Estimates for ideal, clean interfaces

Pm-3n W(110) on Pnma PbCl2(101) was studied in surrogate r²SCAN+rVV10 (remark: this method failed a lab check: work of separation), where its separation work equals 1.6 J/m^2. the K(110) [Im-3m]/NdGa2(0001) [P6/mmm] interface was studied in surrogate r²SCAN+rVV10, where its separation work equals 1 J/m^2. Within surrogate r²SCAN+rVV10, Fm-3m Cu(100) on Fm-3m KF(100) (remark: this method failed a lab check: work of separation) is found to have a separation work of 0.3 J/m^2. Within surrogate r²SCAN+rVV10, P213 PdGa(111) on P-3m1 Hf2N2S(0001) (remark: this method failed a lab check: work of separation) is found to have a separation work of 1.6 J/m^2. Within surrogate r²SCAN+rVV10, the MnIr(112) [P4/mmm]/MoSi2(001) [I4/mmm] interface is found to have a separation work of 3.9 J/m^2. Within surrogate r²SCAN+rVV10, the CaTi2O4(021) [Cmcm]/FeNi3(110) [Pm-3m] interface is found to have a separation work of 3.6 J/m^2. the Al(110) [Fm-3m]/CuAl(10-1) [C2/m] interface was studied in surrogate r²SCAN+rVV10, where its separation work equals 2.4 J/m^2. Within surrogate r²SCAN+rVV10, the Fe2B(001) [I4/mcm]/HoMg(100) [Pm-3m] interface is found to have a separation work of 3.8 J/m^2. Within surrogate r²SCAN+rVV10, the TiSe2(0001) [P-3m1]/Ag2MoO4(110) [Fd-3m] interface (remark: this method failed a lab check: work of separation) is found to have a separation work of 0.5 J/m^2. Within surrogate r²SCAN+rVV10, the BaNb4O6(001) [P4/mmm]/Pd4Se(001) [P-421c] interface is found to have a separation work of 1.7 J/m^2. Within surrogate r²SCAN+rVV10, the FeP2(101) [Pnnm]/CdS(100) [F-43m] interface is found to have a separation work of 1.6 J/m^2. Within surrogate r²SCAN+rVV10, the Na(110) [Im-3m]/CsCuO(100) [Cmcm] interface (remark: this method failed a lab check: work of separation) is found to have a separation work of 0.5 J/m^2. Within surrogate r²SCAN+rVV10, Pt3Sn(111) on OsO2(101) (rutile structure) (remark: this method has passed no lab check, and failed one on pairs that react) is found to have an ideal work of separation (W_sep) of 1.9 J/m^2. Within surrogate r²SCAN+rVV10, the ZrSiS(001) [P4/nmm]/Mo5Si3(100) [I4/mcm] interface is found to have a separation work of 2.1 J/m^2. the LaB6(111) [Pm-3m]/Ti3B4(001) [Immm] interface was studied in surrogate r²SCAN+rVV10, where its separation work equals 2.5 J/m^2. P21/c As2Se3(010) on Fm-3m KI(110) was studied in surrogate r²SCAN+rVV10, where its separation work equals 0.2 J/m^2. Within surrogate r²SCAN+rVV10, the IrGe(001) [Pnma]/SrGa4(103) [I4/mmm] interface is found to have a separation work of 2.1 J/m^2. the Zr3Si(110) [P42/n]/Ti3AlC2(0001) [P63/mmc] interface was studied in surrogate r²SCAN+rVV10, where its separation work equals 3.7 J/m^2. the Ga2O3(100) [C2/m]/KAuO2(010) [Pmmm] interface was studied in surrogate r²SCAN+rVV10, where its separation work equals 0.4 J/m^2. Within surrogate r²SCAN+rVV10, Pm-3m HoRh(100) on Fm-3m Al(100) is found to have a separation work of 4.1 J/m^2. the ThSe(100) [Fm-3m]/Co2MnSn(111) [Fm-3m] interface was studied in surrogate r²SCAN+rVV10, where its separation work equals 3 J/m^2. the LaCrO3(001) [Pnma]/ZnSiAs2(110) [I-42d] interface was studied in surrogate r²SCAN+rVV10, where its separation work equals 1.7 J/m^2. the KMgF3(110) [Pm-3m]/Si3N4(10-10) [P63/m] interface was studied in surrogate r²SCAN+rVV10, where its separation work equals 1.1 J/m^2. the Ni3B(010) [Pnma]/Ti(0001) [P63/mmc] interface was studied in surrogate r²SCAN+rVV10, where its separation work equals 5.8 J/m^2. Fm-3m ThSe(100) on R-3m RbSmO2(0001) was studied in surrogate r²SCAN+rVV10 (remark: this method failed a lab check: work of separation), where its separation work equals 0.2 J/m^2. Within surrogate r²SCAN+rVV10, the MgSiN2(010) [Pna21]/GaN(11-20) [P63mc] interface is found to have a separation work of 4.1 J/m^2. Within surrogate r²SCAN+rVV10, P-421c Pd4S(110) on P63mc InN(10-10) (remark: this method failed a lab check: work of separation) is found to have a separation work of 2.6 J/m^2. Within surrogate r²SCAN+rVV10, the Nb2GaC(0001) [P63/mmc]/GeO2(100) [P42/mnm] interface (remark: this method failed a lab check: work of separation) is found to have a separation work of 4.1 J/m^2. the MgAu(110) [Pm-3m]/CuAl2(101) [I4/mcm] interface was studied in surrogate r²SCAN+rVV10, where its separation work equals 2.1 J/m^2. Within surrogate r²SCAN+rVV10, the HfSe2(0001) [P-3m1]/BaS(100) [Fm-3m] interface is found to have a separation work of 0.4 J/m^2. Within surrogate r²SCAN+rVV10, the In(101) [I4/mmm]/Hf2Te(100) [C2/m] interface is found to have a separation work of 1.4 J/m^2. CoAl(110)/Sb2O3(100) was studied in surrogate r²SCAN+rVV10 (remark: this method failed a lab check: a work of adhesion's change between two substrates), where its ideal work of separation (W_sep) equals 0.7 J/m^2.